Learned estimates of DFT results for real and hypothetical materials (not first-principles results)

Calculations on the (011) surface of LaHf2N2 (space group Immm) with ML-DFT (PBEsol) yield a work function Φ of 3.10 eV.